Surrogate-model predictions for possibly hypothetical materials (not calculations):

ML-r²SCAN gives intermetallic La₂Ag₃AuIn₄ (P4̄m2, No. 115) a 633 nm reflectance of 58.7 %.
ML-r2SCAN + SOC predicts that Y2PoSe2 (Immm) has a linear spin-splitting coefficient of the conduction band of 0.0000 eV Å.
ML-r2SCAN+rVV10 gives V₃TaSb₄O₂₀ (P2, No. 3) a magnetic moment of 0.000 μ_B/atom.
ML-r2SCAN+rVV10 gives AgSn₃Te₄ (silver tin telluride) (I4/mmm, No. 139) a SOC-corrected cohesive energy of 2.93 eV/atom.
ML-r2SCANh, of the electrons alone, at long wavelengths predicts that Ca₃GaN (calcium gallium nitride) (Pm3̄m, No. 221) has a RI of 3.11.
ML-r²SCAN predicts that Hf₄ZrN₄ (hafnium zirconium nitride) (I4/m, No. 87) has a B of 236 GPa.
ML-r²SCAN predicts that the (210) surface of Ru2Ga (Pnma) has an isotropic surface stress f (tensile positive) of 3.62 N/m.
ML-r2SCAN+rVV10 predicts that F4̄3m GaP(110) on a Fm3̄m ZrO₂(110) substrate has an interfacial dipole of 2.25 eV.
ML-r2SCAN+rVV10 predicts that intermetallic Ba₄RhInZn₂ (P6̄m2, No. 187) has a sound velocity vT (shear mode) of 0.966 km/s.
ML-r²SCAN predicts that TaRh₅P (tantalum rhodium phosphide) (P4/mmm, No. 123) has a K/μ of 2.19.
ML-DD-r2SCANH with spin-orbit coupling gives AgTl₃Te₂O₈ (Pbcn, No. 60) a DD-r²SCANH direct–fundamental gap difference Eg,dir − Eg of 0.025 eV.
ML-r²SCAN predicts that Ca₃AlSn₂Ge₂Pt₂Rh (P4mm, No. 99) has an interband ε2 at 0.75 eV of 29.5.
ML-r²SCAN predicts that amorphous Co₄₉B₃₈P₁₃ (remark: a learned potential made the glass) has a CN_avg of 10.4.
ML-LDA predicts that NbZrBeRbS₆ (F4̄3m, No. 216) has a volume of 22.4 Å^3/atom.
ML-r²SCAN gives Ba₂EuTaN₆ (barium europium tantalum nitride) (Fm3̄m, No. 225) a cohesive energy of the solid of 5.36 eV/atom.
ML-r²SCAN gives Ta2GeC (P63/mmc) an interband ε2 at 0.75 eV of 35.4.
ML-r²SCAN gives Hf2TaFe4Ru2Zn3 (I4/mmm) an energy of the lowest non-ferromagnetic order relative to the ferromagnetic state of -42 meV per magnetic atom.
ML-r²SCAN predicts that Zr6CoAs2 (P-62m) has a logarithmic volume derivative of the magnetic moment of 7.67.
ML-r²SCAN gives the (11-1) surface of LuAg(SO4)2 (P-1) (from the bulk band edges) a CBM depth below vacuum of 3.24 eV.
ML-r²SCAN gives intermetallic InGa₆Sn (Amm2, No. 38) an interband ε2 at 0.5 eV of 156.
ML-r²SCAN gives Mo₂ThGe₂C (P4/mmm, No. 123) a Fermi velocity vF (rms) of 4.27 ×10⁵ m/s.
ML-r2SCAN+U predicts that LiCoF₄ (lithium cobalt fluoride) (P2₁/c, No. 14) has a F_vib(200 K) of 45.3 meV per atom.
ML-r2SCAN + SOC predicts that Sr₂Mg₂As₃ (strontium magnesium arsenide) (C2/m, No. 12) has a k-linear spin-splitting coefficient of the valence band of 0.0000 eV Å.
ML-r²SCAN gives intermetallic NbIrLu₃ (Cmcm, No. 63) a 633 nm reflectance of 55.9 %.